# Machine-learning estimates for materials that may not exist (not calculations)

cubic Rb2KIrH6 in #225 by ML-r2SCAN, quasi-harmonic to first order -> r2SCAN-calculated average linear thermal expansivity at room temperature 28 ppm/°C
tetragonal LiY(SeO4)2 in #82 by ML-DFT (r2SCAN) -> estimated band gap 4.3 eV
Nb3La gate electrode on Al2O3, with 7 O/nm² at the interface by ML-DFT (r2SCAN) (remark: a learned potential made the glass) -> unrelaxed interfacial separation energy per unit area 2.4 J/m2
monolayer PbI2 on Au(111) by ML-r2SCAN+rVV10 with HSE06 band edges (remark: this method failed a lab check) -> electron barrier height 0.3 eV
P4/nmm ZrS(001) on P4/mmm TiAlN2(001) [rock salt (100)] by ML-r2SCAN+rVV10 (remark: this method failed a lab check) -> work of separation 1.2 J/m2
TiSi2(021) (Cmcm)/tetragonal Cu2ZnSiTe4(001) interface by ML-r2SCAN+rVV10 with HSE06 band edges (remark: this method failed a lab check) -> electron barrier height 0.5 eV
monoclinic Ge15Bi2PtO35 in #5 by ML-DFT (r2SCAN) -> shear modulus of elasticity 42 GPa
a-Hf0.86W0.14O2.14 by ML-r2SCAN with HSE06's shift (remark: a learned potential made the glass; this method failed a lab check) -> estimated E_Tauc 4.2 eV
amorphous BeZrO3 on monolayer MoS2 by ML-r2SCAN with hybrid band edges (remark: a learned potential made the glass; this method failed a lab check) -> electron barrier from MoS2 into BeZrO3 2.4 eV
Pnma Sr2Si(100) on Fm-3m PrN(100) by ML-r2SCAN+rVV10 with HSE06 band edges (remark: 4f levels left out) -> hole barrier from Sr2Si into PrN 0.7 eV
orthorhombic Ba4Al3Zn in #25 by ML-DFT (r2SCAN) -> Drude plasma energy ħΩ_p 2.1 eV
trigonal ordered Sr5Ta0.5Nb3.5O15 in #165, diffusion of interstitial Sr, ion charge: 2, path: the easiest by ML-HSE06 on a learned potential's paths -> diffusion barrier 0.4 eV
Ti3Nb2V3Pb4C2N2 in P3m1 by ML-r2SCAN+rVV10 -> E_f -0.7 eV/atom
orthorhombic Al7V6In6Sn3Mo3 in #65 by ML-DFT (r2SCAN) -> incompressibility 103 GPa
Ba3CaS4 in Pna21 by ML-r2SCAN and r2SCAN+rVV10 -> high-frequency dielectric constant ε∞ 4.5
orthorhombic ScAlN2(010) [wurtzite (10-10)]/orthorhombic CaZrO3(100) by ML-r2SCAN+rVV10 with HSE06 band edges -> hole barrier from ScAlN2 into CaZrO3 2.2 eV
Na2Au3Bi5 in Cmc21 by ML-r2SCAN+rVV10 -> incompressibility 48 GPa
tetragonal YRh2Zn2 (100) surface in #127 by ML-DFT (r2SCAN) -> r²SCAN ΔE_ads(O) -1.3 eV
tetragonal Cu2ZnSiS4 (101) surface in #113 by ML-r2SCAN+rVV10 -> E_surf 0.7 J/m2
monoclinic ordered Ba4SnSe2.5S2.5 (20-1) surface in #8 by ML-r2SCAN+rVV10 -> E_vac − E_VBM 4.0 eV
orthorhombic ordered In0.5Ga0.5P (100) surface in #33 by ML-DFT (r2SCAN) -> E_surf 0.7 J/m2
tetragonal LaZn2SnBiO5 (101) surface in #129 by ML-r2SCAN+rVV10 -> E_vac − EF 3.9 eV
amorphous silicon hafnium oxynitride (Si0.54Hf0.46O1.455N0.364) by ML-r2SCAN+rVV10 (remark: a learned potential made the glass) -> mass density (ρ) 5.7 g/cm³
orthorhombic LaYTe3 in #63, F at the Te position (F_Te) by ML-hybrid DFT (HSE06) (remark: further charges may be stable) -> ε(0/1+) − Ev 0.5 eV